Estimated by a model fitted to DFT

ML-predicted r²SCAN+rVV10 gives the hexagonal NbAu2(10-11)/cubic Nb3Au(100) interface an interfacial work of separation of 3.66 J/m2.